# Neural-network predictions for real and hypothetical materials

Within ML-r2SCAN, Fr2ZnO2 [P41212] (temperature: 300) is found to have a mean lattice thermal conductivity with one isotope of each element at 300 K by the Boltzmann equation in r2SCAN of 0.72 W/(m K).
MnVO(PO4) [P-1] was studied in ML-r2SCAN, where its mean lattice thermal conductivity with one isotope of each element at 300 K by the Boltzmann equation in r2SCAN equals 4.4 W/(m K).
K10Na5Tl5As6N4 [P-1] was studied in ML-r2SCAN, where its mean lattice thermal conductivity with one isotope of each element at 300 K by the Boltzmann equation in r2SCAN equals 0.55 W/(m K).
Ca3SnSe4 [R-3m] was studied in ML-r2SCAN, where its mean lattice thermal conductivity with one isotope of each element at 300 K by the Boltzmann equation in r2SCAN equals 1.96 W/(m K).
Within ML-r2SCAN+rVV10, SrMg2As2 [P-3m1] (T = 300 K) is found to have an isotopically pure lattice thermal conductivity of 8.4 W/(m K).
Within ML-r2SCAN+rVV10, Ba2Li2ThPo3Se2 [P-1] is found to have a mean lattice thermal conductivity with one isotope of each element at 300 K by the Boltzmann equation in r2SCAN of 1.70 W/(m K).
Within ML-r2SCAN, CsSr4YAs4 [Cc] (temperature: 300) is found to have a mean lattice thermal conductivity with one isotope of each element at 300 K by the Boltzmann equation in r2SCAN of 0.70 W/(m K).
Within ML-r2SCAN, Na2Ge(OH)6 [R-3] is found to have a mean lattice thermal conductivity with one isotope of each element at 300 K by the Boltzmann equation in r2SCAN of 4.0 W/(m K).
TiMn3Pt2I18 [P-1] (T = 300 K) was studied in ML-r2SCAN+U, where its isotopically pure lattice thermal conductivity equals 0.45 W/(m K).
Mg4CdZnSbAs3 [P3m1] (at 300 K) was studied in ML-r2SCAN+rVV10, where its isotopically pure lattice thermal conductivity equals 1.29 W/(m K).
Rb3SbO3 [P213] (T = 300 K) was studied in ML-r2SCAN, where its isotopically pure lattice thermal conductivity equals 0.60 W/(m K).
Hf3MgI14 [P-31m] (T = 300 K) was studied in ML-r2SCAN+rVV10, where its isotopically pure lattice thermal conductivity equals 0.48 W/(m K).
Within ML-r2SCAN, BiCs2TaO8 [Cmmm] (T = 300 K) is found to have an isotopically pure lattice thermal conductivity of 1.90 W/(m K).
Na2WS4 [Fd-3m] was studied in ML-r2SCAN, where its mean lattice thermal conductivity with one isotope of each element at 300 K by the Boltzmann equation in r2SCAN equals 0.97 W/(m K).
CaVGe2O6 [I-4] (at 300 K) was studied in ML-r2SCAN+U, where its isotopically pure lattice thermal conductivity equals 4.3 W/(m K).
NaHoSe2 [R-3m] was studied in ML-r2SCAN, where its mean lattice thermal conductivity with one isotope of each element at 300 K by the Boltzmann equation in r2SCAN equals 3.6 W/(m K).
Within ML-r2SCAN+U, Ta6MnFe2O18 [P-1] (T = 300 K) is found to have an isotopically pure lattice thermal conductivity of 4.1 W/(m K).
BaCa5Te6 [C2/m] (T = 300 K) was studied in ML-r2SCAN+rVV10, where its isotopically pure lattice thermal conductivity equals 4.8 W/(m K).
Within ML-r2SCAN+rVV10, BeCu2GeTe2S2 [I-4] (T = 300 K) is found to have an isotopically pure lattice thermal conductivity of 7.7 W/(m K).
Within ML-r2SCAN, BaBiO2Br [Cmcm] (T = 300 K) is found to have an isotopically pure lattice thermal conductivity of 3.13 W/(m K).
Within ML-r2SCAN, LiLuP4O12 [C2/c] (T = 300 K) is found to have an isotopically pure lattice thermal conductivity of 2.55 W/(m K).
Sr2Lu2O5 [P-3m1] (temperature: 300) was studied in ML-r2SCAN, where its mean lattice thermal conductivity with one isotope of each element at 300 K by the Boltzmann equation in r2SCAN equals 5.6 W/(m K).
Within ML-r2SCAN+rVV10, ordered Cs2TlTe1.5Se4.5 [P21/m] is found to have a mean lattice thermal conductivity with one isotope of each element at 300 K by the Boltzmann equation in r2SCAN of 0.286 W/(m K).
Within ML-r2SCAN, ZnIr2S4 [Fd-3m] (T = 300 K) is found to have an isotopically pure lattice thermal conductivity of 32.2 W/(m K).
Sn2SiO6 [C2/c] (at 300 K) was studied in ML-r2SCAN, where its isotopically pure lattice thermal conductivity equals 3.23 W/(m K).
Within ML-r2SCAN, Ho4In4O11 [P1] is found to have a mean lattice thermal conductivity with one isotope of each element at 300 K by the Boltzmann equation in r2SCAN of 2.67 W/(m K).
Ag2SiS3 [Cc] (T = 300 K) was studied in ML-r2SCAN+rVV10, where its isotopically pure lattice thermal conductivity equals 0.39 W/(m K).
Within ML-r2SCAN, Ca(HSeO4)2·H2O [P21/c] (T = 300 K) is found to have an isotopically pure lattice thermal conductivity of 1.34 W/(m K).
Within ML-r2SCAN, Y2IrO5 [P21/c] (temperature: 300) is found to have a mean lattice thermal conductivity with one isotope of each element at 300 K by the Boltzmann equation in r2SCAN of 3.6 W/(m K).
CaIn2TiO6 [P21/c] (T = 300 K) was studied in ML-r2SCAN, where its isotopically pure lattice thermal conductivity equals 3.4 W/(m K).
ordered K0.4Na0.6InS2 [P63] (T = 300 K) was studied in ML-r2SCAN, where its isotopically pure lattice thermal conductivity equals 0.60 W/(m K).
Within ML-r2SCAN, CdGaAlSiAs4 [Pc] (temperature: 300) is found to have a mean lattice thermal conductivity with one isotope of each element at 300 K by the Boltzmann equation in r2SCAN of 12.5 W/(m K).